Machine-learning estimates, not calculations

Q: What does ML-HSE06 give for the Ge-on-Al substitution directly beside Sn at a site normally held by Al in alpha-Al2O3 (R-3c) (remark: shallow levels aren't counted)?
A: The distance of the 0/-2 level below the conduction band is 1.95 eV.

Task: estimate the ML-estimated r2SCAN result for Si interstitial [0] in zinc-blende BAs.
Answer: migration enthalpy 1.19 eV

Task: estimate the surrogate HSE06 result for the 1NN complex of the Li_i defect with the K interstitial in alpha-quartz SiO2 (P3221) (remark: shallow levels aren't counted).
Answer: thermodynamic charge transition level (+2/0) from the valence band 5.03 eV

Q: What does ML-HSE06 give for a Cl_i interstitial next to an extra, interstitial Cr atom in orthorhombic Si2N2O (remark: shallow levels aren't counted)?
A: The energy of the -2/-3 transition below the conduction band bottom is 0.02 eV.

Task: estimate the ML-predicted r2SCAN result for the 0 state of Se in interstitial configuration in ZnO (P63mc) (wurtzite).
Answer: kinetic barrier to long-range diffusion 0.79 eV

Q: What does ML-estimated HSE06 give for the B_Zr-S_O pair in Hf0.5Zr0.5O2 in hafnia's polar orthorhombic form, with Hf and Zr in alternate (001) planes?
A: The charge-conserving binding energy for B_Zr(-1) + S_O(+6) → B_Zr–S_O(+5) is 4.78 eV.

Q: What does estimated HSE06 give for the nearest-neighbour pair of the K interstitial and Be at a site normally held by Ge in diamond-cubic Ge?
A: The binding energy, neutral complex from neutral partners is 1.41 eV.

Task: estimate the estimated HSE06 result for In_int carrying total charge 0 in Si (diamond-cubic).
Answer: diffusion barrier 1.45 eV

Task: estimate the ML-predicted HSE06 result for Ca occupying one Ga site next to C at a site normally held by N in wurtzite GaN (P63mc).
Answer: binding energy (positive if they attract) (C_N(-1) + Ca_Ga(-1) → C_N–Ca_Ga(-2)) -1.16 eV

Task: estimate the surrogate HSE06 result for a K interstitial beside Nb in place of one Si atom in beta-Si3N4.
Answer: association energy for Nb_Si(-1) + K_i(+1) → Nb_Si–K_i(0) 1.28 eV

Q: What does estimated r2SCAN give for vacancy-mediated I_Si (V_Si partner) in charge state +3 in 3C-SiC?
A: The migration enthalpy is 6.22 eV.

Task: estimate the ML-predicted HSE06 result for a single Se atom replacing O and the Be-on-Zr substitution on neighbouring sites in monoclinic ZrO2.
Answer: energy lowering upon pairing, Be_Zr(0) + Se_O(+4) → Be_Zr–Se_O(+4) 3.88 eV

Q: What does ML-predicted HSE06 give for the La_Ge-Sb_Ge pair in rutile GeO2 (remark: shallow levels aren't counted)?
A: The transition level above valence band (+2/+1) is 0.18 eV.

Task: estimate the ML-estimated HSE06 result for the Al vacancy in the first coordination shell of the Sn-on-Al substitution in rhombohedral LaAlO3 (remark: shallow levels aren't counted).
Answer: (+1/-2) level measured from the valence band maximum 1 eV

Q: What does ML-estimated r2SCAN give for interstitially diffusing As in the +3 charge state in CaF2 (fluorite-type)?
A: The migration barrier is 2.01 eV.

Task: estimate the ML-HSE06 result for the nearest-neighbour pair of C at a site normally held by B and the Nb-on-B substitution in BN (F-43m) (remark: shallow levels aren't counted).
Answer: ε(+1/0) referenced to the valence band edge 4.35 eV